Machine-learning estimates, not calculations

Compound  Symmetry  Case  Method  Remark  Result
bixbyite In2O3  Ia-3  W on In's site next to interstitial vanadium (V, which isn't a vacancy)  ML-estimated HSE06  shallow levels aren't counted  transition level (+6/+5) below Ec 1.33 eV
fluorite CaF2  -  Al_Ca-Ta_Ca complex  ML-estimated HSE06  shallow levels aren't counted  ε(+4/+3) measured down from the conduction band edge 5.49 eV
HfSiO4  I41/amd  C on Si's site next to interstitial H  ML-HSE06  shallow levels aren't counted  +1/-1 level below the conduction band minimum 2.66 eV
HfZrO4  Pc  F-on-O substitution next to Sc occupying one Zr site, an ordered alloy  surrogate HSE06  shallow levels aren't counted  transition level below conduction band (0/-2) 0.14 eV
wurtzite GaN  -  missing Ga atom next to a N atom at an interstitial site  surrogate HSE06  shallow levels aren't counted  energy of the +2/+1 transition below the conduction band bottom 2.47 eV
α-quartz SiO2  P3221  single Sr atom replacing Si and substitutional C on the O site side by side  ML-HSE06  shallow levels aren't counted  energy of the -2/-3 transition below the conduction band bottom 1.1 eV
β-Si3N4  -  substitutional silver on the silicon sublattice paired with zirconium substituting for silicon  ML-estimated HSE06  shallow levels aren't counted  transition level below conduction band (0/-1) 4.9 eV
4H-SiC  -  nearest-neighbour pair of the C_i defect and the Ti_C substitutional defect  ML-HSE06  shallow levels aren't counted  depth of the +1/0 level below the CBM 1.51 eV
zinc-blende ZnS  -  As_Zn-Ti_Zn complex  ML-predicted HSE06  shallow levels aren't counted  transition level below conduction band (+2/+1) 1.89 eV
wurtzite AlN  -  interstitial Ni atom as a nearest neighbour of Mg on the Al sublattice  estimated HSE06  shallow levels aren't counted  energy of the +1/0 transition below the conduction band bottom 3.78 eV
rutile SnO2  P42/mnm  nearest-neighbour configuration of Lu substituting for Sn and the Sb_Sn substitutional defect  estimated HSE06  shallow levels aren't counted  +1/0 level below the conduction band minimum 2.48 eV